crystal, space group, system, method, result
KB4CN3, Pccn, "neutral nitrogen vacancy, N-rich regime", ML-r²SCAN, formation energy 7.2 eV
Ta5B6 contact on ZnTe(110), -, -, ML-r²SCAN, interfacial energy per unit area (γ_int) 1.9 J m-2